Estimates, from a fitted model

Columns: ML-estimated formation enthalpy [eV/atom]; ML-estimated atomic volume Ω [Å³]
O4SbY (P2/c), -2.7 12.61
GdCoO2.7306S0.2374, -2.6 12.20
NaSn7N9, -0.05 13.39
Ag2B, 0.24 13.74
Au4Sb, 0.03 18.51
nickel metasilicate, -2.4 10.12
NOs, 0.18 10.23
O6Si4, -2.7 14.16